Surrogate-model predictions

crystal; theory; remark; ideal work of separation [J/m²]
Ca4P2O(001) [I4/mmm] covered by HgCdTe2(100) [P-4m2] [zincblende (110)]; ML-r²SCAN+rVV10; -; 0.71
PtS(110) [P4_2/mmc] covered by Ag3Sn(100) [Pmmn]; ML-r²SCAN+rVV10; this method failed a lab check: work of separation; 1.59